| Compound | Symmetry | Functional | Result |
|---|---|---|---|
| monolayer GaSe on Ru(0001) | - | ML-r2SCAN+rVV10 | unrelaxed work of adhesion 1.14 J m-2 |
| Sr2RaTe3 | No. 164 | ML-r2SCAN+rVV10 | formation energy -2.03 eV/atom |